1. rhombohedral ordered InAs0.5P0.5 (R3m), As antisite on the In site (As_In): ML-r2SCAN with HSE06 band edges (remark: further charges may be stable) (+1/0) donor level above the valence band 0.7 eV